compound & symmetry & case & functional & remark & result \\
\hline
Pt3Tl on amorphous SiO2 & - & - & ML-DFT (r2SCAN) & a learned potential made the glass; this method failed a lab check & WF_eff 4.31 eV \\
Sc3In2N5 & P2 & - & ML-DFT (r2SCAN) & without LO-TO splitting & highest optical phonon frequency at Γ 667 1/cm \\
La0.6Sn0.4O1.7/GaN stack & - & - & ML-r²SCAN with hybrid band edges & a learned potential made the glass; this method failed a lab check & conduction-band offset ΔEc (barrier for electrons) 0.40 eV \\
MnPtAs(101) & Pnma & - & ML-DFT (r2SCAN) & - & electron work function 4.56 eV \\
Zn5CdO6 & C2/m & point defect Ca(Zn), in the growth regime where the defect forms most readily & ML-r²SCAN with HSE06 band edges & further charges may be stable & energy of defect formation with the Fermi level at the gap centre 0.33 eV \\
Al4GeSb2Te(22-1) & Cm & - & ML-DFT (r2SCAN) & - & specific surface energy 0.65 J/m^2 \\
AgGaO2 (silver gallium oxide) & R-3m & Ag(i) diffusion, ion charge: 1, path: the easiest & ML-r²SCAN on a learned potential's paths & - & activation barrier for hopping 0.01 eV \\
single-layer MoSi2N4/PdBi2 interface & - & - & ML-r²SCAN+rVV10 & - & work per unit area to rigidly separate the interface 0.31 J/m^2 \\
FeMo gate electrode on Al2O3 & - & - & ML-DFT (r2SCAN) & a learned potential made the glass & unrelaxed Wad 2.32 J/m^2 \\
Nb4SiAg8S12F9 & Cm & - & ML-DFT (r2SCAN) & - & free-carrier plasma frequency 0.92 eV \\
Ga4SbAs3 & P-43m & Ge on Ga's site & ML-hybrid DFT (HSE06) & further charges may be stable & (0/+) donor level above the valence band 0.79 eV \\
Na5MnOF5 & R3m & - & ML-r²SCAN+U+rVV10 & - & conduction-band effective mass 0.53 m_0 \\
La-terminated La2SiO5 (010) (X1 oxyorthosilicate structure) covered by Al (111) & - & - & ML-r²SCAN+rVV10 with HSE06 band edges & - & barrier height ΦBn 1.71 eV \\
YPS4 (yttrium thiophosphate) & P-1 & - & ML-r²SCAN and r²SCAN+rVV10 & - & ε∞ 4.90 \\
Li3PuSe3 & R-3 & - & ML-r²SCAN+rVV10 & - & enthalpy of formation -1.59 eV atom⁻¹ \\
rhombohedral PdCoO2 (01-12) deposited on cubic AlP (110) & - & - & ML-r²SCAN+rVV10 with HSE06 band edges & this method failed a lab check & barrier height ΦBn 0.79 eV \\